{"formula": "NbSiIrAl", "sg": "F-43m", "xc": "ML-r²SCAN", "interband ε2 at 1.5 eV": 13.6}
{"formula": "La3YTa4C8", "sg": "C2/m", "xc": "ML-r²SCAN", "interband ε2 at 1.5 eV": 16.7}
{"formula": "Pd4ZnAl", "sg": "Cmmm", "xc": "ML-r²SCAN", "interband ε2 at 1.5 eV": 15.9}
{"formula": "Co2NiSi2", "sg": "P4/mbm", "xc": "ML-r²SCAN", "interband ε2 at 1.5 eV": 18.9}
{"formula": "Ba2Ca3Al5Sn", "sg": "P-6m2", "xc": "ML-r²SCAN", "interband ε2 at 1.5 eV": 25.9}
{"formula": "Sr3Cu3Al8", "sg": "C2/m", "xc": "ML-r²SCAN", "interband ε2 at 1.5 eV": 28.5}
{"formula": "ScRuPtZn", "sg": "Pmmm", "xc": "ML-r²SCAN", "interband ε2 at 1.5 eV": 20.5}
{"formula": "CAu6Al", "sg": "C2/m", "xc": "ML-r²SCAN", "interband ε2 at 1.5 eV": 21.7}
{"formula": "Sr3Y2Pt4", "sg": "C2/m", "xc": "ML-r²SCAN", "interband ε2 at 1.5 eV": 15.7}
{"formula": "Zn3HfCu8", "sg": "R3m", "xc": "ML-r²SCAN", "interband ε2 at 1.5 eV": 24.5}
{"formula": "ScMg16Sn12", "sg": "I-43m", "xc": "ML-r²SCAN", "interband ε2 at 1.5 eV": 31.1}
{"formula": "BaMnRuP2", "sg": "I-4m2", "xc": "ML-r²SCAN", "interband ε2 at 1.5 eV": 15.1}
{"formula": "La5BiTe5", "sg": "C2/m", "xc": "ML-r²SCAN+rVV10", "interband ε2 at 1.5 eV": 2.04}
{"formula": "Rh3AuGa2", "sg": "P4/mmm", "xc": "ML-r²SCAN", "interband ε2 at 1.5 eV": 22.7}
{"formula": "BaYSi2", "sg": "P4/mmm", "xc": "ML-r²SCAN", "interband ε2 at 1.5 eV": 13.7}
{"formula": "Cr3W2Mo3", "sg": "Immm", "xc": "ML-r²SCAN", "interband ε2 at 1.5 eV": 36.4}
{"formula": "BaZn6Bi4", "sg": "I4/mmm", "xc": "ML-r²SCAN+rVV10", "interband ε2 at 1.5 eV": 28.4}
{"formula": "Zr8InSb6Te7C4S2", "sg": "C2", "xc": "ML-r²SCAN", "interband ε2 at 1.5 eV": 14.1}
{"formula": "BaAg3Ir", "sg": "P63/mmc", "xc": "ML-r²SCAN", "interband ε2 at 1.5 eV": 16.0}
{"formula": "VNb6Sn6", "sg": "P6/mmm", "xc": "ML-r²SCAN", "interband ε2 at 1.5 eV": 26.9}
{"formula": "LiCuMo2N4", "sg": "R3m", "xc": "ML-r²SCAN+rVV10", "interband ε2 at 1.5 eV": 5.82}
{"formula": "Sn5Ge2Mg2", "sg": "Cmce", "xc": "ML-r²SCAN", "interband ε2 at 1.5 eV": 43.5}
{"formula": "CaSrAl", "sg": "I4mm", "xc": "ML-r²SCAN", "interband ε2 at 1.5 eV": 14.0}
{"formula": "Sr3LaY3Te8", "sg": "R-3m", "xc": "ML-r²SCAN+rVV10", "interband ε2 at 1.5 eV": 0.63}
{"formula": "V6CrGa", "sg": "Amm2", "xc": "ML-r²SCAN", "interband ε2 at 1.5 eV": 31.5}
{"formula": "PdNi8", "sg": "I4/mmm", "xc": "ML-r²SCAN", "interband ε2 at 1.5 eV": 28.9}
{"formula": "Ca2Cu7Bi", "sg": "P-4m2", "xc": "ML-r²SCAN", "interband ε2 at 1.5 eV": 19.9}
{"formula": "Nb13Ir3", "sg": "Amm2", "xc": "ML-r²SCAN", "interband ε2 at 1.5 eV": 44.5}
{"formula": "Y2Mg2ZrAl7", "sg": "I-4m2", "xc": "ML-r²SCAN", "interband ε2 at 1.5 eV": 29.6}
{"formula": "Co4In3Al", "sg": "P4/mmm", "xc": "ML-r²SCAN", "interband ε2 at 1.5 eV": 20.9}
{"formula": "V2Ru5P", "sg": "Pbam", "xc": "ML-r²SCAN", "interband ε2 at 1.5 eV": 48.2}
{"formula": "La3Pd3Fe8", "sg": "Immm", "xc": "ML-r²SCAN", "interband ε2 at 1.5 eV": 27.2}